Surrogate-model predictions

formula, theory, remark, work of separation W_sep [J/m²]
cubic MgAg(100)/cubic CdS(100) interface, surrogate r2SCAN+rVV10, this method failed a lab check: work of separation, 1.52
L12 NbIr3(111)/trigonal AlPO4(0001) interface, surrogate r2SCAN+rVV10, this method failed a lab check: work of separation, 1.96